compound & space group & system & functional & remark & result \\
\hline
aeschynite-type DyCrWO6 & - & - & ML-r2SCAN+U & - & shear modulus 102 GPa \\
glassy SiO2-B2O3-HfO2 (17.2 mol% HfO2 and 14.9 mol% B2O3, balance SiO2) & - & - & ML-r2SCAN meta-GGA & a learned potential made the glass & low-frequency dielectric constant 4.95 \\
Sn3In2Se6 & R3 & Mg on In's site, in the growth that favours it most & ML-r2SCAN+rVV10 with HSE06 band edges & further charges may be stable & defect formation energy at mid-gap 0.07 eV \\
monoclinic SrSiAs2 & P21/c & Sr(i) & ML-HSE06 hybrid DFT & further charges may be stable & (0/+) thermodynamic transition level above the valence band edge 1.33 eV \\